Machine-learning estimates, not calculations

crystal	theory	remark	work of separation [J/m²]
I4/m Nb5Te4(110) on Fm-3m Pb(111)	estimated r2SCAN+rVV10	-	0.57
P-6m2 TaN(11-20) on Pbcn MgNb2O6(010)	estimated r2SCAN+rVV10	this method failed a lab check: work of separation	3.01
tetragonal Nb3B2 (111)/trigonal neodymium oxysulfide (0001)	estimated r2SCAN+rVV10	this method failed a lab check: work of separation	1.85
fcc aluminum (100)/orthorhombic RbO (013)	estimated r2SCAN+rVV10	this method failed a lab check: work of separation	0.33